Values estimated by a neural network

1. rhenium(0001)/pentatitanium trisilicide (101̄0) interface: ML-r²SCAN+rVV10 (remark: this method failed a lab check) work of interfacial separation per unit area 4.72 J m⁻²
2. Cu₃Au(111)/Sr-ended strontium hafnate (101) interface: ML-r²SCAN+rVV10 (remark: this method failed a lab check) work of interfacial separation per unit area 1.02 J m⁻²
3. strontium(001)/sodium chloride (110) interface: ML-r²SCAN+rVV10 (remark: this method failed a lab check) work of interfacial separation per unit area 0.40 J m⁻²
4. silver(111)/Zr-ended zirconium diboride (0001) interface: ML-r²SCAN+rVV10 (remark: this method failed a lab check) work of interfacial separation per unit area 3.23 J m⁻²
5. rhenium(0001)/strontium oxide (110) interface: ML-r²SCAN+rVV10 (remark: this method failed a lab check) work of interfacial separation per unit area 1.50 J m⁻²
6. nickel(001)/BaO-ended barium stannate (001) interface: ML-r²SCAN+rVV10 (remark: this method failed a lab check) work of interfacial separation per unit area 1.01 J m⁻²
7. Pb(111) on YAlO3(100) (orthorhombic perovskite structure): ML-r²SCAN+rVV10 (remark: this method failed a lab check) work of interfacial separation per unit area 0.59 J m⁻²
8. osmium(0001)/Mg-ended potassium magnesium fluoride (001) interface: ML-r²SCAN+rVV10 (remark: this method failed a lab check) work of interfacial separation per unit area 0.56 J m⁻²
9. Y(0001) on La2O3(0001) (A-type sesquioxide structure): ML-r²SCAN+rVV10 (remark: this method failed a lab check) work of interfacial separation per unit area 1.49 J m⁻²
10. Ru(0001) on NaTaO3(001) (orthorhombic perovskite structure): ML-r²SCAN+rVV10 (remark: this method failed a lab check) work of interfacial separation per unit area 1.33 J m⁻²
11. platinum(111)/dimolybdenum carbide (111) interface: ML-r²SCAN+rVV10 (remark: this method failed a lab check) work of interfacial separation per unit area 4.08 J m⁻²
12. zinc(0001)/barium oxide (110) interface: ML-r²SCAN+rVV10 (remark: this method failed a lab check) work of interfacial separation per unit area 1.16 J m⁻²
13. CuPd(110)/dimolybdenum boride (101) interface: ML-r²SCAN+rVV10 (remark: this method failed a lab check) work of interfacial separation per unit area 4.12 J m⁻²
14. RuAl(110) on RhSi(001) (FeSi structure): ML-r²SCAN+rVV10 (remark: this method failed a lab check) work of interfacial separation per unit area 3.69 J m⁻²
15. TiN(001) on OsB2(110) (ruthenium diboride structure): ML-r²SCAN+rVV10 (remark: this method failed a lab check) work of interfacial separation per unit area 2.10 J m⁻²
16. aluminum(111)/yttrium orthovanadate (100) interface: ML-r²SCAN+rVV10 (remark: this method failed a lab check) work of interfacial separation per unit area 0.78 J m⁻²